Task: estimate the ML-r2SCAN result for La12MnZn2Co6Cu11 [Pmmn, No. 59].
Answer: bulk modulus K 60 GPa

Q: What does ML-r2SCAN give for the a-SiO2/a-HfO2 heterostructure with a ternary oxide interlayer of 75 cation% Eu and 25 cation% Be (remark: a learned potential made the glass; this method failed a lab check; the HfO2 is largely crystalline)?
A: The ΔV_T is -0.345 V.

Q: What does ML-r2SCAN give for the (111) face of Mg2AlRhO6 [Fm-3m, No. 225]?
A: The work function is 5.80 eV.

Q: What does ML-r2SCAN give for CsCaInS3 [Pnma]?
A: The r2SCAN-calculated ε_inf is 4.26.

Task: estimate the ML-HSE06 result for Cs3SrPtBi [Pmn21].
Answer: predicted band gap 1.11 eV

Q: What does ML-r2SCAN give for CaLaHf4MgHg [Pmma, No. 51]?
A: The ΔE_f is -0.06 eV atom⁻¹.

Q: What does ML-r2SCAN give for hexalithium uranate [R-3m, No. 166]?
A: The κ_L (avg., isotopically pure, 300 K, r2SCAN-BTE) is 11.6 W/mK.

Q: What does ML-r2SCAN give for amorphous Te0.43Al0.31Zr0.26Ox (remark: a learned potential made the glass)?
A: The ε(0) is 15.1.